Estimates, from a fitted model

Columns: ML-estimated band gap [eV]; ML-estimated temperature of fusion [K]; ML-estimated Young's modulus [GPa]; ML-estimated linear expansion coefficient [10⁻⁶/K]; ML-estimated room-temperature thermal conductivity [W/(m K)]
GdZnSbO: 1.0, 1644, 70, 13.9, 2.4
Li2BaSiSe4: 3.2, 1306, 46.7, 17.1, 1.4
AgSc3Rb2S6 (C2/c): 2.2, 1492, 75, 15.6, 1.5
Ca2Cr0.97Ga0.03SbO6: 2.7, 2189, 228, 9.4, 3.4
Nb2Rb3AsS11 (Cc): 2.0, 921, 26.7, 28.2, 0.9
SrIn3P: 0.44, 882, 51, 16.2, 10
CoRbI3: 2.1, 749, 16.5, 31.0, 0.67
Al4MnBa2As2O14: 4.0, 1635, 105, 7.3, 2.1
Hg0.01Pb0.99Te0.6Se0.35S0.05: 0.29, 1161, 61, 20.3, 1.0
Ta11Ni5O30: 3.5, 2077, 233, 6.3, 4.5
LiGaCl4O12: 6.8, 461, 33.0, 36.4, 1.6
Ba4Nb1.6Ta0.4O9 (Pnma): 4.0, 2025, 100, 12.3, 1.3
GaSr3S4Cl: 3.7, 1586, 63, 16.6, 1.2
MgCa5Te6: 3.3, 1833, 62, 16.0, 2.3
LiBe0.95Zn0.05N: 3.5, 1498, 183, 13.5, 8
AlScBa2Te5: 1.3, 1423, 44.3, 14.7, 0.68
LaMnS2Br: 2.5, 1373, 59, 15.8, 1.0
Hg4Cs2AsSe4Cl5: 2.5, 700, 22.3, 30.5, 0.30
Cs0.9Rb0.1F: 9.5, 928, 26.6, 33.0, 0.63
AgTaRb2Te4: 1.5, 965, 15.3, 28.0, 0.63
Zr0.5SiGe0.5O4: 6.2, 1775, 243, 2.7, 6.5
Ag9Ta3K2S13: 2.5, 1025, 24.3, 17.7, 0.48
Ba1.98Sr0.02TbSbO6: 4.2, 2423, 198, 8.0, 3.1
BaLa2Te4: 1.5, 1715, 52, 14.0, 0.9
Al0.12Ga1.88FeS4: 1.7, 1357, 64, 9.7, 3.3
Mg2EuAs2: 1.2, 1737, 88, 12.2, 4.7
Ba3GaS4F: 3.6, 1614, 65, 16.4, 1.1
Bi3Sb0.8Nb0.2O7 (P-1): 2.9, 1285, 99, 11.1, 1.1
NaAlS2O8 (P321): 8.2, 962, 79, 18.7, 3.0
Al0.75B0.25N: 6.0, 2114, 351, 4.5, 18
V2Se3: 0.47, 1458, 105, 13.4, 2.7
YSr2Ni2CoO7: 1.8, 1748, 160, 12.3, 2.7